Estimates, from a fitted model

Columns: ML-estimated Debye temperature θ_D [K]; ML-estimated compression modulus [GPa]
Sc4O7Ge6 (No. 229): 388 101
Ti2Co0.95Ni0.05: 389 141
TaCo1.2Zn0.8Te2: 192 54
Na5.8K0.2As4Pb3S16: 193 23.1
Ca3Fe2Ge3H4O14: 484 103
Cd2Hf2O7: 401 181
ErAgZn: 217 78
BaCu2P3S3: 327 55